| Compound | Symmetry | Method | Remark | Result |
|---|---|---|---|---|
| Fe3PO4 | P-3m1 | ML-r²SCANh | - | formation energy -1.6 eV/atom |
| amorphous Sn68Si20Ni12 oxide | - | ML-r²SCAN+rVV10 | a learned potential made the glass | density 5.6 g/cm³ |